Estimates for ideal, clean interfaces

Pt3Sn (111)/sinoite-type Si2N2O (010) stack by ML-predicted r²SCAN+rVV10 (remark: this method failed its lab check) -> work of separation (WoS) 2.03 J m-2
cubic NbC (100)/cubic MgAg (100) interface by ML-predicted r²SCAN+rVV10 -> work of interfacial separation 2.61 J m-2
orthorhombic ScGe2 (010)/rhombohedral Bi (0001) interface by ML-predicted r²SCAN+rVV10 -> work of interfacial separation 0.96 J m-2
cubic K2SnCl6 (110)/orthorhombic Sr2Nb2O7 (010) interface by ML-predicted r²SCAN+rVV10 -> work of interfacial separation 0.22 J m-2
P-6m2 MoP(0001) on Fm-3m CaS(100) by ML-predicted r²SCAN+rVV10 (remark: this method failed a lab check: work of separation) -> work of interfacial separation 1.49 J m-2
cubic InTe (111)/SiC (110) (F-43m) interface by ML-predicted r²SCAN+rVV10 (remark: this method failed a lab check: work of separation) -> work of interfacial separation 1.83 J m-2
hexagonal Os (10-10)/orthorhombic BaAu2P4 (001) interface by ML-predicted r²SCAN+rVV10 (remark: this method failed a lab check: work of separation) -> work of interfacial separation 3.43 J m-2
TiN (001)/YB-terminated aluminium diboride-type YB2 (11−21) stack by ML-predicted r²SCAN+rVV10 (remark: this method has passed no lab check, and failed one on pairs that react) -> work of separation (WoS) 1.67 J m-2
cubic Mo3Ge (100)/rhombohedral NaScO2 (10-14) interface by ML-predicted r²SCAN+rVV10 (remark: this method failed a lab check: work of separation) -> work of interfacial separation 1.21 J m-2
Pm-3m ErMg(111) on Ibam Ti6Ge5(110) by ML-predicted r²SCAN+rVV10 -> work of interfacial separation 2.88 J m-2
tetragonal CoPt (001)/cubic HfMo2 (100) interface by ML-predicted r²SCAN+rVV10 -> work of interfacial separation 5.26 J m-2
Pm-3m BaNbO3(100) on Cmcm YGe(010) by ML-predicted r²SCAN+rVV10 -> work of interfacial separation 2.8 J m-2
hexagonal Hf (10-10)/trigonal TiS2 (0001) interface by ML-predicted r²SCAN+rVV10 (remark: this method failed a lab check: work of separation) -> work of interfacial separation 2.86 J m-2
Pm-3m YAg(111) on P-31m SrSb2O6(11-20) by ML-predicted r²SCAN+rVV10 (remark: this method failed a lab check: work of separation) -> work of interfacial separation 4.06 J m-2
Ir (111)/B-terminated aluminium diboride-type ZrB2 (0001) stack by ML-predicted r²SCAN+rVV10 (remark: this method has passed no lab check, and failed one on pairs that react) -> work of separation (WoS) 5.03 J m-2
orthorhombic HfSi2 (010)/cubic YIr2 (110) interface by ML-predicted r²SCAN+rVV10 -> work of interfacial separation 4.84 J m-2
hexagonal Ti3Al (0001)/cubic FeNi3 (110) interface by ML-predicted r²SCAN+rVV10 -> work of interfacial separation 5.15 J m-2
Fm-3m ZrC(100) on R-3m LaCuO2(11-20) by ML-predicted r²SCAN+rVV10 (remark: this method failed a lab check: work of separation) -> work of interfacial separation 1.26 J m-2
Pm-3m LaPd3(110) on Ccce AuSn4(001) by ML-predicted r²SCAN+rVV10 -> work of interfacial separation 2.52 J m-2
tetragonal HfO2 (101)/orthorhombic TcP3 (100) interface by ML-predicted r²SCAN+rVV10 -> work of interfacial separation 0.86 J m-2
Ag(001) on NbSi2(0001) (C40 structure) by ML-predicted r²SCAN+rVV10 (remark: this method has passed no lab check, and failed one on pairs that react) -> work of separation (WoS) 2.31 J m-2
tetragonal TaRu (110)/cubic ThP (100) interface by ML-predicted r²SCAN+rVV10 -> work of interfacial separation 2.9 J m-2
hexagonal TaGe2 (10-10)/cubic ScPd3 (111) interface by ML-predicted r²SCAN+rVV10 -> work of interfacial separation 3.11 J m-2
Pm-3n Mo3Ga(100) on Pnma Co2Si(100) by ML-predicted r²SCAN+rVV10 -> work of interfacial separation 5.03 J m-2